Machine-learning estimates, not calculations

Task: estimate the ML-HSE result for a vanadium substitutional on silicon next to the copper interstitial in 4H-silicon carbide (P63mc).
Answer: binding energy Eb (energy cost of separating the pair) for vanadium_Si⁰ + Cu_i⁺ ⇌ (vanadium_Si-Cu_i)⁺ 0.72 eV

Q: What does ML-HSE give for a niobium substitutional on lanthanum next to a missing oxygen atom (Nb_La–V_O) in hexagonal lanthanum oxide?
A: The binding energy Eb (energy cost of separating the pair) for Nb_La²⁻ + V_O²⁻ ⇌ (Nb_La-V_O)⁴⁻ is 0.83 eV.

Q: What does ML-predicted HSE give for a chlorine substitutional on oxygen next to the beryllium interstitial (Cl_O–Be_i) in alpha-alumina?
A: The binding energy Eb (energy cost of separating the pair) for Cl_O⁺ + Be_i²⁺ ⇌ (Cl_O-Be_i)³⁺ is -0.56 eV.

Q: What does estimated HSE give for a zinc substitutional on molybdenum next to a missing sulfur atom (Zn_Mo–V_S) in 2H-molybdenum disulfide?
A: The binding energy Eb (energy cost of separating the pair) for EF at midgap is 1.08 eV.

Q: What does estimated HSE give for Be on Zn's site next to interstitial Cr in InGaZnO4 (P2/m) (an ordered alloy)?
A: The binding energy Eb (energy cost of separating the pair) for Be_Zn⁰ + Cr_i⁺ ⇌ (Be_Zn-Cr_i)⁺ is 0.5 eV.

Task: estimate the ML-estimated HSE result for the carbon interstitial next to the fluorine interstitial (C_i–F_i) in BN (boron nitride) (F-43m) (remark: shallow levels aren't counted).
Answer: (-/3-) level relative to the valence band maximum 5.22 eV

Task: estimate the ML-predicted HSE result for Ag on Zn's site next to Nb on Zn's site in zinc-blende ZnSe (F-43m).
Answer: binding energy Eb (energy cost of separating the pair) for Ag_Zn⁻ + Nb_Zn⁰ ⇌ (Ag_Zn-Nb_Zn)⁻ 0.14 eV

Q: What does surrogate HSE give for a calcium substitutional on indium next to a calcium substitutional on indium (Ca_In–Ca_In) in bixbyite indium oxide?
A: The binding energy Eb (energy cost of separating the pair) for Ca_In⁰ + Ca_In⁺ ⇌ (Ca_In-Ca_In)⁺ is 1.19 eV.

Task: estimate the surrogate HSE result for La on Hf's site next to Re on Hf's site in HfO2 (Pca21) (remark: shallow levels aren't counted).
Answer: (3-/4-) level relative to the valence band maximum 5.35 eV

Task: estimate the estimated HSE result for a gallium substitutional on silicon next to a missing silicon atom (Ga_Si–V_Si) in HfSiO4 (hafnium silicate) (I41/amd).
Answer: binding energy Eb (energy cost of separating the pair) for Ga_Si⁰ + V_Si⁰ ⇌ (Ga_Si-V_Si)⁰ 0.74 eV

Task: estimate the ML-predicted HSE result for Ge on W's site next to Sn on W's site in 2H-WSe2 (P63/mmc) (remark: shallow levels aren't counted).
Answer: (2-/3-) level relative to the valence band maximum 1.26 eV

Q: What does surrogate HSE give for Lu on Si's site next to interstitial F in ZrSiO4 (I41/amd)?
A: The binding energy Eb (energy cost of separating the pair) for Lu_Si⁻ + F_i⁰ ⇌ (Lu_Si-F_i)⁻ is 0.9 eV.